Surrogate-model predictions

The Al_In-Al_In complex in CuAu-I ordered InGaAs2 (space group P-4m2) (an ordered alloy) was studied in estimated HSE06, where its binding energy (positive if they attract) (Al_In(0) + Al_In(0) → Al_In–Al_In(0)) equals -0.11 eV.